Properties predicted by machine learning

ML-DFT (r2SCAN) predicts that amorphous Sb95Al5 oxynitride with 31% N (remark: a learned potential made the glass) has a formation energy of -1.24 eV/atom.